Machine-learning estimates, not calculations

surrogate r²SCAN+rVV10 gives orthorhombic SnS(100) covered by cubic NiMnSb(110) (remark: this method failed a lab check: work of separation) a work of separation of 0.9 J/m². surrogate r²SCAN+rVV10 gives Fm-3m Ca(100) on P-6m2 TaN(11-20) a work of separation of 2.2 J/m². surrogate r²SCAN+rVV10 predicts that rhombohedral Cs₂O(10-14) covered by hexagonal NbSe₂(0001) (remark: this method failed a lab check: work of separation) has a work of separation of 0.6 J/m². surrogate r²SCAN+rVV10 gives tetragonal Bi₂O₂Te(112) covered by face-centered cubic Pt(100) (remark: this method failed a lab check: work of separation) a work of separation of 2.2 J/m². surrogate r²SCAN+rVV10 predicts that monoclinic Ga₄GeO₈(20-1) covered by MAX-phase V₂GaC(0001) (remark: this method failed a lab check: work of separation) has a work of separation of 1.8 J/m². surrogate r²SCAN+rVV10 predicts that monoclinic Li₃TaO₄(001) covered by cubic GaSb(100) has a work of separation of 0.9 J/m². surrogate r²SCAN+rVV10 predicts that P21/c MoO2(010) on Fm-3m HoS(100) has a work of separation of 1.9 J/m². surrogate r²SCAN+rVV10 predicts that face-centered cubic Au(111) covered by orthorhombic Ni₂Si(101) has a work of separation of 2.7 J/m².